{"formula": "SnAu6Sr", "sg": "Immm, no. 71", "xc": "ML-r2SCAN meta-GGA", "lowest bulk plasmon energy [eV]": 10}
{"formula": "Ba6Sr4Gd5Cu25Se12S18", "sg": "P-1", "xc": "ML-r2SCAN meta-GGA", "highest zone-center longitudinal optical phonon frequency [cm-1]": 332}
{"formula": "Ir2BiMn3F18", "sg": "Pm, no. 6", "case": "300 K", "xc": "ML-r²SCAN+U", "frequency below which phonons contribute 50% of κL [cm-1]": 36}
{"formula": "Li7Mg", "sg": "Fm-3m, no. 225", "xc": "ML-r2SCAN meta-GGA", "sound velocity vT (shear mode) [km s⁻¹]": 2.8}
{"formula": "Ca3Hf2Mg10Cu4Bi9", "sg": "P4/mmm", "xc": "ML-r2SCAN meta-GGA", "R at λ = 650 nm [%]": 46}
{"formula": "Ca3SnGa", "sg": "Cmmm", "xc": "ML-r²SCAN+rVV10", "minimum unscreened ħω_p over polarizations [eV]": 1.3}
{"formula": "CrBa3P3", "sg": "Cmcm, no. 63", "xc": "ML-r2SCAN meta-GGA", "elastic modulus (E) [GPa]": 55}
{"formula": "MnZnSc2O6", "sg": "P21/c, no. 14", "xc": "ML-r²SCAN+U", "specific heat at constant volume at 298 K [J/(g K)]": 0.62}
{"formula": "Tl2SHCl", "sg": "P21/m, no. 11", "xc": "ML-r²SCAN shifted to the HSE06 gap + spin-orbit coupling", "optical birefringence at 589 nm": 0.4}
{"formula": "Zr5Ge2P", "sg": "I4/mcm", "xc": "ML-r2SCAN meta-GGA", "interband imaginary permittivity ε″ at 3 eV": 13}
{"formula": "YZnCl5", "sg": "C2/c", "xc": "ML-r²SCAN+rVV10", "cohesive energy with SOC [eV atom⁻¹]": 3.8}
{"formula": "Pd5NbTi2", "sg": "Pbam, no. 55", "xc": "ML-r2SCAN meta-GGA", "interband imaginary permittivity ε″ at 0.75 eV": 55}